# Surrogate-model predictions

ML-r²SCAN with spin–orbit coupling predicts that ZrSe<sub>4</sub> (space group C2/c) has a SOC-induced conduction-band spin splitting of 0.0 meV.

ML-r²SCAN+rVV10 predicts that RbGdSe<sub>2</sub> (space group R-3m) has a largest gap in the vibrational density of states (VDOS) of 1 cm^-1.

ML-r²SCAN+D4 gives Pb2TeI2 (space group R-3m) a total magnetic moment per atom of 0.000 μB/atom.

ML-DFT (r2SCAN) predicts that LiAl<sub>5</sub>O<sub>2</sub>N<sub>4</sub> (space group Pmc2<sub>1</sub>) has a hole polaron binding energy of 292 meV.